Learned estimates of DFT results for known or invented materials (not simulated directly):

[ML-DFT (r2SCAN)] Sc4W2C (Fd-3m): transverse sound velocity = 2.9 km/s
[ML-DFT (r2SCAN)] Pt₄PdNiFe₂ (P4mm, no. 99): transverse sound velocity = 2.3 km/s
[ML-r²SCAN+U] TaAs₂O₆ (Amm2, no. 38): transverse sound velocity = 2.6 km/s
[ML-r²SCAN+rVV10] WNa₃OS₃Cl (Pca2₁, no. 29): transverse sound velocity = 2.0 km/s
[ML-DFT (r2SCAN)] PdZn₃Zr₃Mg₂ (P1, no. 1): transverse sound velocity = 2.6 km/s
[ML-DFT (r2SCAN)] Mg₃AgGe₇Rh₅₇ (R3̄m, no. 166): transverse sound velocity = 3.1 km/s
[ML-DFT (r2SCAN)] Ag₂In₂Li₃ (Pc, no. 7): transverse sound velocity = 1.9 km/s
[ML-r²SCAN+rVV10] ordered K₁.₅Na₁.₅Cu₈Te₂S₄ (P1, no. 1): transverse sound velocity = 1.9 km/s
[ML-DFT (r2SCAN)] Zn₅YSr₄ (P4/mmm, no. 123): transverse sound velocity = 2.2 km/s
[ML-DFT (r2SCAN)] Fe₂WAs₁₂ (C2/c, no. 15): transverse sound velocity = 3.5 km/s
[ML-r²SCAN+rVV10] Ir₄AuTe₅ (I4/mmm, no. 139): transverse sound velocity = 1.9 km/s
[ML-DFT (r2SCAN)] Ti₃Zr₃Y₃Dy₃N₂ (Pm, no. 6): transverse sound velocity = 2.6 km/s
[ML-r²SCAN+U] Hf5Sn5S6O9 (P1): transverse sound velocity = 2.2 km/s
[ML-DFT (r2SCAN)] MoIrPt (Imm2): transverse sound velocity = 3.1 km/s
[ML-DFT (r2SCAN)] HfIn₂P₄Pt₂ (R3̄m, no. 166): transverse sound velocity = 2.3 km/s
[ML-DFT (r2SCAN)] MgSiN2 (Cm): transverse sound velocity = 5.8 km/s